Surrogate-model predictions

We ran estimated r2SCAN+rVV10 on rhombohedral KSmS₂(101̄1) on top of tetragonal SnO₂(100) and found that its ideal work of separation (W_sep) is 0.66 J/m2.